Calculated results with some random noise added

formula & case & method & remark & binding energy of the +5 complex [eV] \\
\hline
α-Al2O3 & interstitial H directly beside C occupying one O site & approximate HSE06 & C_O–H_i(+5) may not be converged; the host may rearrange around C_O–H_i(+5); C_O(+4) may not be converged & -0.76 \\